Q: What does ML-r²SCAN give for BiBa2HN (P21/c) (evaluated at temperature T = 300 K)?
A: The polycrystalline lattice thermal conductivity (100 nm grain size) is 0.91 W m-1 K-1.

Q: What does ML-r²SCAN give for GaCoFe2As (Pm)?
A: The solar absorptance of an opaque sample is 45.0 %.